Calculated results with some random noise added

Task: estimate the approximate HSE result for Cl on C's site next to P on Si's site in 4H-SiC (P63mc) (remark: Cl_C–P_Si(+4) may not be converged).
Answer: (4+/3+) CTL below the CBM 3.15 eV

Task: estimate the approximate HSE result for a pair made of an Al-for-Mg substitution and the H interstitial in MgO (No. 225).
Answer: (2+/0) CTL below the CBM 1.76 eV

Task: estimate the approximate HSE result for a pair made of a Ga-for-Zr substitution and a Ta-for-Zr substitution in monoclinic ZrO₂ (remark: some electrons of Ga_Zr–Ta_Zr(-3) may be the host's own).
Answer: (-/3-) CTL below the CBM 0.05 eV